amorphous germanium-antimony-tellurium-selenium (10 at.% Ge, 4 at.% Sb, 78 at.% Te and 8 at.% Se)
functional: ML-r2SCAN+D3
remark: a learned potential made the glass
predicted bandgap without tail states: 0.93 eV

La2PtGe3 (P-3m1)
functional: ML-DFT-r2SCAN
Drude plasma frequency: 2.75 eV

AgCd2GaS4 (Pmn21), Ga on Cd's site, in the growth that favours it most
functional: ML-r2SCAN with HSE06 band edges
remark: further charges may be stable
defect formation energy at mid-gap: -0.02 eV

MoF4(001) (I4_1/a)
functional: ML-r2SCAN+U
ionization potential: 7.66 eV